Estimates for ideal, clean interfaces

| formula | theory | remark | work of separation [J/m²] |
|---|---|---|---|
| orthorhombic BaAg₂(011)/hexagonal MgTe(101̄0) stack | surrogate r²SCAN+rVV10 | this method failed a lab check: work of separation | 0.67 |
| MAX-phase Ti₂AlN(0001)/rhombohedral Ba₃Nb₂O₈(011̄2) stack | surrogate r²SCAN+rVV10 | this method failed a lab check: work of separation | 1.26 |
| cubic VN(100)/rutile IrO₂(110) stack | surrogate r²SCAN+rVV10 | - | 2.62 |
| monoclinic Nb₆C₅(110)/orthorhombic PtO₂(010) stack | surrogate r²SCAN+rVV10 | this method failed a lab check: work of separation | 4.33 |
| monoclinic HfZrO₄(001) [ferroelectric hafnia (100)]/cubic LaN(100) stack | surrogate r²SCAN+rVV10 | - | 1.76 |
| pyrochlore La₂Sn₂O₇(100)/tetragonal Cu₂HgGeS₄(001) stack | surrogate r²SCAN+rVV10 | - | 1.53 |
| orthorhombic InS(100)/perovskite CaSnO₃(010) stack | surrogate r²SCAN+rVV10 | - | 0.84 |
| P4/mmm Ba2Nb5O9(001) on I4/mcm KInTe2(110) | surrogate r²SCAN+rVV10 | this method failed a lab check: work of separation | 0.76 |
| Pnma BaCu2Se2(001) on R-3c TeO3(0001) | surrogate r²SCAN+rVV10 | - | 2.49 |
| I4/mmm In(101) on P4/nmm LaOBr(001) | surrogate r²SCAN+rVV10 | this method failed a lab check: work of separation | 0.25 |
| R-3m Ti8C5(0001) on Pnma CaH2(001) | surrogate r²SCAN+rVV10 | this method failed a lab check: work of separation | 2.05 |
| cubic CsPbF₃(100)/tetragonal BaWO₄(112) stack | surrogate r²SCAN+rVV10 | - | 0.51 |
| tetragonal Hf₅Te₄(110)/cubic ZrO₂(110) stack | surrogate r²SCAN+rVV10 | this method failed a lab check: work of separation | 1.23 |
| cubic YH₂(111)/rhombohedral LaCuO₂(011̄2) stack | surrogate r²SCAN+rVV10 | this method failed a lab check: work of separation | 1.28 |
| Fm-3m Ca(111) on P6/mmm SrPd5(10-10) | surrogate r²SCAN+rVV10 | - | 3.59 |
| CuPd(110)/CaO(110) | surrogate r²SCAN+rVV10 | this method failed a lab check: a work of adhesion's change between two substrates | 1.67 |
| orthorhombic NbB(001)/tetragonal PdHg(101) stack | surrogate r²SCAN+rVV10 | - | 2.97 |
| fcc Al(111)/hexagonal WC(112̄0) stack | surrogate r²SCAN+rVV10 | - | 3.95 |
| Im-3m Na(110) on Pnma LaYO3(110) | surrogate r²SCAN+rVV10 | this method failed a lab check: work of separation | 0.63 |
| Pbam Ru5Si3(100) on Fd-3m Ge(100) | surrogate r²SCAN+rVV10 | this method failed a lab check: work of separation | 3.7 |
| P63/mmc Ti3AlC2(0001) on Fd-3m ZrMo2(110) | surrogate r²SCAN+rVV10 | - | 3.81 |
| tetragonal MgSiAs₂(101)/orthorhombic KAuO₂(010) stack | surrogate r²SCAN+rVV10 | - | 0.48 |
| Ta(110)/Al-ended Ta₂AlC(0001) | surrogate r²SCAN+rVV10 | this method has passed no lab check, and failed one on pairs that react | 4.39 |
| Pm-3m HoHg(100) on Fd-3m LiGa(111) | surrogate r²SCAN+rVV10 | - | 1.81 |